Learned estimates of DFT results for possibly hypothetical materials (not first-principles results):

1. C₁₀H₁₈O₁₀Sr in No. 2, neutral vacancy on the oxygen sublattice: ML-DFT (r2SCAN) net magnetic moment of the vacancy supercell relative to the pristine supercell 0.012 μ_B
2. Hf₂Sm₄C₅ in No. 164: ML-DFT (r2SCAN) lowest of the three principal unscreened plasma energies 1.43 eV
3. BaSrMgWO6 in F-43m: ML-DFT (r2SCAN) electronic polarizability 15.9 Å³ per formula unit
4. RbScSnCl6 in P312: ML-r²SCAN+rVV10 shifted to the HSE06 gap refractive index in the long-wavelength limit 1.81
5. Rb8Mn2Hg3Br16Cl2 in Pmm2: ML-r²SCAN+U+rVV10 Debye temperature θD from the average phonon frequency 170 K
6. Sc₆Mn₈BeCu₈ in No. 71: ML-DFT (r2SCAN) ε1 at 633 nm -3.6
7. KI(100) [Fm3̄m]/Ca₄Sb₂O(001) [I4/mmm] stack: ML-r²SCAN+rVV10 closest atomic contact across the interface 3.26 angstrom
8. Hf₄Tl₁₄Cu₇Ni₂O₉ in No. 164: ML-DFT (r2SCAN) lowest energy among non-FM spin configurations, referenced to FM 1 meV per magnetic atom
9. GaMo₃O₆ in No. 33: ML-DFT (r2SCAN) energy of cohesion 5.53 eV per atom
10. PdV₂Ge₂C in No. 123: ML-DFT (r2SCAN) mean imaginary part of the interband dielectric function from 800 to 2500 nm 38.5
11. Mg2Au4SnSb in P-3m1: ML-DFT (r2SCAN) reflectivity (550 nm) 67.5 %
12. CaRh5As2 in Cm: ML-DFT (r2SCAN) ε″ (interband, 1.5 eV) 30.7
13. Ti₃Rh₂W(PO₄)₆ in No. 146: ML-r²SCAN+U speed of sound (transverse waves) 3.70 km/s
14. amorphous Sn31Zr29Zn27Hf13 oxide: ML-r²SCAN with HSE06's shift (remark: a learned potential made the glass; this method failed a lab check) optical constant n at 633 nm 2.073
15. Gd₂₁Sc₃Mo₄S₄₈ in No. 69: ML-r²SCAN and HSE06 highest polar longitudinal optical phonon frequency 402 cm-1
16. ordered Ba₁.₅Sr₀.₅CaMoO₆ in No. 2, at 300 K: ML-r²SCAN+U+rVV10 volumetric specific heat at constant volume 2.34 MJ/(m³ K)
17. Mg3SrO4 in Pmn21, Mg vacancy, in the growth that favours it most: ML-r²SCAN with HSE06 band edges (remark: further charges may be stable) E_form at the VBM (q = +1) 3.38 eV
18. P-3m1 CaCd2As2(0001) on P4mm BaTiO3(100), fit 2: ML-r²SCAN+rVV10 with HSE06 band edges Ec(CaCd₂As₂) - Ec(BaTiO₃) 0.79 eV
19. SrPO₃F (strontium monofluorophosphate) in No. 14: ML-r²SCAN shifted to the HSE06 gap absorption coefficient at 589 nm from direct transitions 0.0 per μm
20. Ti3Ni2Pd in P4/mmm: ML-DFT (r2SCAN) elastic constant C66 40.6 GPa
21. Sn₂TaAl in No. 123: ML-DFT (r2SCAN) wavelength of the dip in reflectivity 473 nm
22. BaAl(GaO3)F2 in P-1: ML-DFT (r2SCAN) mh* (∥ c) 6.1 m_e
23. Nb₄Li₃Mo in No. 47: ML-DFT (r2SCAN) density of states at the Fermi level 0.70 per eV per atom
24. P42/ncm AuI(001) on I-42d ZnGeP2(110): ML-r²SCAN+rVV10 with HSE06 band edges Ec(AuI) - Ec(ZnGeP₂) 0.65 eV
25. SrCa3Hf3ZrO12 in Pnma, at 300 K: ML-DFT (r2SCAN) volumetric specific heat at constant volume 2.55 MJ/(m³ K)
26. KV(SeO₄)₂ in No. 12, at 300 K: ML-r²SCAN+U κL along c 0.75 W/(m·K)
27. V₂O₃(SO₃)₂ in No. 14: ML-r²SCAN shifted to the HSE06 gap photon energy hν at the 10 per micron onset of direct absorption 3.39 eV
28. Ba₄LaCuTe₆RuO₆ in No. 14: ML-DFT (r2SCAN) predicted V(dE_g/dV) 0.03 eV
29. AmBaNO in R-3m: ML-DFT (r2SCAN) ε″ (interband, 1 eV) 5.16
30. Hf24Zn7WN11 in Cmcm: ML-DFT (r2SCAN) Debye temperature θD from the average phonon frequency 441 K
31. interface of InₓGa₁₋ₓSb (x = 0.375) with AlₓGa₁₋ₓSb (x = 0.75) on InAs₀.₅₆₂₅Sb₀.₄₃₇₅(001): ML-HSE06 + spin-orbit coupling predicted band gap of Al₀.₇₅Ga₀.₂₅Sb 1.16 eV
32. Mg₂BeP₂ in No. 156, at 300 K: ML-DFT (r2SCAN) phononic part of the thermal conductivity 4.4 W/(m·K)